Surrogate-model predictions

Formula	Symmetry	Case	Method	Remark	Result
ZnGaInO4	P2/m, no. 10	Be_In–Re_Ga center, atomically ordered alloy	ML-HSE	-	E_bind for neutral defects (energy released on pairing) 2.63 eV
ZrO2	P4_2/nmc, no. 137	Pd_i migration, tetragonal, doubly positive	ML-predicted r²SCAN	-	migration barrier 2.23 eV
rhombohedral perovskite AlLaO3	-	Ca_Al–H_i center	ML-predicted HSE	shallow levels aren't counted	transition level ε(+2/+1) measured from the VBM 0.35 eV
theta-Al2O3	-	In_Al–W_Al center	ML-estimated HSE	-	E_bind for In_Al[0] + W_Al[+1] → (In_Al–W_Al)[+1] (energy released on pairing) 0 eV
wurtzite GaN	P63mc	interstitial Ga next to interstitial Li	surrogate HSE	-	E_bind for Ga_i[+1] + Li_i[+1] + 2 e⁻ → (Ga_i–Li_i)[0] (energy released on pairing) 0.39 eV
argutite (GeO2)	-	Zr_Ge–Cl_i center	ML-HSE	shallow levels aren't counted	transition level ε(+1/-1) measured from the VBM 2.95 eV
4H-SiC	-	B_Si–Ta_C center	surrogate HSE	shallow levels aren't counted	donor ionization energy (+1/0) 2.32 eV
ZnSe	F-43m	Mo migration by the interstitial mechanism, zinc-blende, charge +3	ML-r²SCAN	-	migration barrier 1.36 eV
InP	-	Zr_i migration, net charge 0	estimated HSE	-	migration barrier 1.39 eV
cubic diamond (C)	-	Br_C–Fe_i center	estimated HSE	-	E_bind for Br_C[0] + Fe_i[0] → (Br_C–Fe_i)[0] (energy released on pairing) 2.83 eV
bixbyite In2O3	Ia-3	Te on O's site next to interstitial vanadium (V, which isn't a vacancy)	ML-HSE	shallow levels aren't counted	transition level ε(+2/+1) measured from the VBM 2.21 eV
m-HfO2	-	In_Hf–N_i center	surrogate HSE	shallow levels aren't counted	transition level ε(+3/+2) measured from the VBM 0.12 eV
Si2N2O	Cmc21	Ag on Si's site next to S on N's site	ML-estimated HSE	shallow levels aren't counted	transition level ε(0/-1) measured down from the CBM 4.57 eV
β-Si3N4	P6_3/m, no. 176	O_N–S_N center	surrogate HSE	-	E_bind for O_N[-1] + S_N[+1] → (O_N–S_N)[0] (energy released on pairing) 1.32 eV
Ge	-	N_Ge–F_i center	surrogate HSE	shallow levels aren't counted	transition level ε(0/-2) measured down from the CBM 0 eV
GaAs	-	Be_Ga–H_i center	estimated HSE	-	E_bind for Fermi level at the conduction band minimum (energy released on pairing) -0.12 eV
ZrSiO4	I4_1/amd, no. 141	migration of the Cl_O–V_O pair, zircon-type, singly negative	ML-r²SCAN	-	migration barrier 4.17 eV
alpha-SnO	P4/nmm, no. 129	Cl interstitial complexed with the vanadium interstitial	estimated HSE	-	E_bind for Cl_i[-1] + vanadium_i[+3] → (Cl_i–vanadium_i)[+2] (energy released on pairing) 1.15 eV
Si	-	As_Si–Cu_i center	ML-estimated HSE	-	E_bind for As_Si[+1] + Cu_i[0] + e⁻ → (As_Si–Cu_i)[0] (energy released on pairing) 0.43 eV
ZnTe	F-43m	Sb migration by the interstitial mechanism, zinc-blende, charge -1	estimated HSE	-	migration barrier 0.71 eV
ZnO	-	In_Zn–F_i center	ML-predicted HSE	-	E_bind for In_Zn[+1] + F_i[-1] → (In_Zn–F_i)[0] (energy released on pairing) 0.72 eV
low quartz (SiO2)	-	V_Si–Na_i center	ML-HSE	-	E_bind for Fermi level at the valence band maximum (energy released on pairing) 0.27 eV
MgO	-	Br_O–Sc_Mg center	estimated HSE	-	E_bind for Br_O[-1] + Sc_Mg[+1] → (Br_O–Sc_Mg)[0] (energy released on pairing) 1.04 eV
β-Ga2O3	C2/m, no. 12	Mo_Ga–Li_i center	surrogate HSE	shallow levels aren't counted	transition level ε(+4/+3) measured down from the CBM 3.13 eV